- a-ScPrO$_3$/GaN interface: ML-r²SCAN with hybrid band edges (remark: a learned potential made the glass; this method failed a lab check; 4f levels left out) ΔE$_c$ (barrier for electrons) 1.6 eV
- a-Hf$_{0.7}$Al$_{0.3}$O$_{1.13}$N$_{0.48}$/ML WSe$_2$ interface: ML-r²SCAN with hybrid band edges (remark: a learned potential made the glass; this method failed a lab check) ΔE$_c$ (barrier for electrons) 1.3 eV
- a-La$_{0.8}$Ca$_{0.2}$O$_{1.4}$/GaN interface: ML-r²SCAN with hybrid band edges (remark: a learned potential made the glass; this method failed a lab check) ΔE$_c$ (barrier for electrons) 1.6 eV
- amorphous Sr0.6La0.4O0.87N0.22 on InP: ML-r²SCAN with hybrid band edges (remark: a learned potential made the glass; this method failed a lab check) ΔE$_c$ (barrier for electrons) 1.2 eV
- a-Ca$_2$Nb$_2$O$_7$/SiGe$_3$ interface: ML-r²SCAN with hybrid band edges (remark: a learned potential made the glass; this method failed a lab check) ΔE$_c$ (barrier for electrons) 1.6 eV
- a-ErTaO$_4$/ML MoS$_2$ interface: ML-r²SCAN with hybrid band edges (remark: a learned potential made the glass; this method failed a lab check; 4f levels left out) ΔE$_c$ (barrier for electrons) 2.2 eV
- a-Dy$_{0.6}$In$_{0.4}$O$_{1.5}$/InAs interface: ML-r²SCAN with hybrid band edges (remark: a learned potential made the glass; this method failed a lab check; 4f levels left out) ΔE$_c$ (barrier for electrons) 1.8 eV
- a-Ti$_{0.9}$Mg$_{0.1}$O$_{1.63}$N$_{0.18}$/4H-SiC interface: ML-r²SCAN with hybrid band edges (remark: a learned potential made the glass; this method failed a lab check) ΔE$_c$ (barrier for electrons) -0.6 eV
- amorphous Sm0.7Lu0.3O0.91N0.39 on GaN: ML-r²SCAN with hybrid band edges (remark: a learned potential made the glass; this method failed a lab check; 4f levels left out) ΔE$_c$ (barrier for electrons) 0.7 eV
- a-Ti$_{0.9}$Si$_{0.1}$O$_{1.22}$N$_{0.52}$/ML MoS$_2$ interface: ML-r²SCAN with hybrid band edges (remark: a learned potential made the glass; this method failed a lab check) ΔE$_c$ (barrier for electrons) 0.4 eV
- amorphous Nb0.8Sr0.2O1.6N0.4 on 4H-SiC: ML-r²SCAN with hybrid band edges (remark: a learned potential made the glass; this method failed a lab check) ΔE$_c$ (barrier for electrons) -0.6 eV
- a-Ta$_{0.7}$Zr$_{0.3}$O$_{2.35}$/4H-SiC interface: ML-r²SCAN with hybrid band edges (remark: a learned potential made the glass; this method failed a lab check) ΔE$_c$ (barrier for electrons) 0.3 eV
- a-TbNbO$_4$/4H-SiC interface: ML-r²SCAN with hybrid band edges (remark: a learned potential made the glass; this method failed a lab check; 4f levels left out) ΔE$_c$ (barrier for electrons) -0.2 eV
- a-Al$_{0.7}$Ga$_{0.3}$O$_{1.5}$/Si interface: ML-r²SCAN with hybrid band edges (remark: a learned potential made the glass; this method failed a lab check) ΔE$_c$ (barrier for electrons) 0.7 eV
- a-Si$_{0.7}$Ta$_{0.3}$O$_{2.15}$/ML MoS$_2$ interface: ML-r²SCAN with hybrid band edges (remark: a learned potential made the glass; this method failed a lab check) ΔE$_c$ (barrier for electrons) 1.8 eV
- a-Sc$_{0.7}$Mg$_{0.3}$O$_{1.35}$/Si interface: ML-r²SCAN with hybrid band edges (remark: a learned potential made the glass; this method failed a lab check) ΔE$_c$ (barrier for electrons) 1.7 eV
- amorphous InScO3 on Si: ML-r²SCAN with hybrid band edges (remark: a learned potential made the glass; this method failed a lab check) ΔE$_c$ (barrier for electrons) -0.2 eV
- a-Nb$_{0.7}$Hf$_{0.3}$O$_{2.35}$/ML MoS$_2$ interface: ML-r²SCAN with hybrid band edges (remark: a learned potential made the glass; this method failed a lab check) ΔE$_c$ (barrier for electrons) 0.7 eV
- a-Y$_{0.7}$Zr$_{0.3}$O$_{1.2}$N$_{0.3}$/4H-SiC interface: ML-r²SCAN with hybrid band edges (remark: a learned potential made the glass; this method failed a lab check) ΔE$_c$ (barrier for electrons) -0.1 eV
- a-Si$_{0.6}$Zn$_{0.4}$O$_{1.6}$/4H-SiC interface: ML-r²SCAN with hybrid band edges (remark: a learned potential made the glass; this method failed a lab check) ΔE$_c$ (barrier for electrons) 1.0 eV
- a-Sr$_{0.7}$Ge$_{0.3}$O$_{1.3}$/GaAs interface: ML-r²SCAN with hybrid band edges (remark: a learned potential made the glass; this method failed a lab check) ΔE$_c$ (barrier for electrons) 1.4 eV
- a-Ho$_{0.6}$Nb$_{0.4}$O$_{1.9}$/GaN interface: ML-r²SCAN with hybrid band edges (remark: a learned potential made the glass; this method failed a lab check; 4f levels left out) ΔE$_c$ (barrier for electrons) 1.2 eV
- a-Hf$_{0.9}$P$_{0.1}$O$_{2.05}$/4H-SiC interface: ML-r²SCAN with hybrid band edges (remark: a learned potential made the glass; this method failed a lab check) ΔE$_c$ (barrier for electrons) 1.2 eV
- amorphous Y1O0.91N0.39 on monolayer MoS2: ML-r²SCAN with hybrid band edges (remark: a learned potential made the glass; this method failed a lab check) ΔE$_c$ (barrier for electrons) 2.5 eV
- amorphous Ga0.9Zn0.1O1.45 on Ge: ML-r²SCAN with hybrid band edges (remark: a learned potential made the glass; this method failed a lab check) ΔE$_c$ (barrier for electrons) 0.3 eV
- a-Ti$_{0.9}$La$_{0.1}$O$_{1.95}$/ML WS$_2$ interface: ML-r²SCAN with hybrid band edges (remark: a learned potential made the glass; this method failed a lab check) ΔE$_c$ (barrier for electrons) 0.3 eV
- amorphous Zr0.6Hf0.4O2 on Si: ML-r²SCAN with hybrid band edges (remark: a learned potential made the glass; this method failed a lab check) ΔE$_c$ (barrier for electrons) 1.2 eV
- a-Sc$_{0.8}$Ga$_{0.2}$O$_{1.5}$/GaN interface: ML-r²SCAN with hybrid band edges (remark: a learned potential made the glass; this method failed a lab check) ΔE$_c$ (barrier for electrons) 1.6 eV
- amorphous HfS2 on monolayer WS2: ML-r²SCAN with hybrid band edges (remark: a learned potential made the glass; this method failed a lab check) ΔE$_c$ (barrier for electrons) 0.9 eV
- a-Si$_{0.8}$Ga$_{0.2}$O$_{1.38}$N$_{0.35}$/4H-SiC interface: ML-r²SCAN with hybrid band edges (remark: a learned potential made the glass; this method failed a lab check) ΔE$_c$ (barrier for electrons) 1.7 eV
- a-As$_{0.7}$In$_{0.3}$O$_{2.2}$/GaN interface: ML-r²SCAN with hybrid band edges (remark: a learned potential made the glass; this method failed a lab check) ΔE$_c$ (barrier for electrons) 0.2 eV
- amorphous Zn1O0.73N0.18 on GaN: ML-r²SCAN with hybrid band edges (remark: a learned potential made the glass; this method failed a lab check) ΔE$_c$ (barrier for electrons) -0.8 eV